Estimated by a model fitted to DFT

[ML-estimated r2SCAN+rVV10] tetragonal TiAl(110) deposited on orthorhombic NiSb₂(110): ideal work of separation (W_sep) = 2.92 J m-2